Machine-learning estimates, not calculations

crystal & space group & system & method & association energy (neutral pair from neutral constituents, isolated defects minus complex) [eV] \\
\hline
tetragonal SrTiO3 & I4/mcm & Sn on Sr's site next to Sr on O's site & estimated DFT-HSE06 & 0.34 \\